Learned estimates of DFT results for possibly hypothetical materials (not calculations)

monolayer WSSe (Se side down) on Os(0001); ML-r2SCAN+rVV10 with HSE06 band edges (remark: this method failed a lab check); electron barrier height: 1.0 eV